Neural-network predictions for possibly hypothetical materials (not first-principles results).

When the (11$\bar{2}$0) surface of SrCa$_{2}$Al$_{6}$ in P6/mmm, #191 is calculated with ML-r2SCAN, the O adsorption energy (r2SCAN) is -2.52 eV.
When the (010) surface of Ba$_{2}$RhIr in Amm2, #38 is calculated with ML-BEEF-vdW, on RPBE's structures, the ΔE$_{ads}$ of H* (DFT, BEEF-vdW) is -0.59 eV.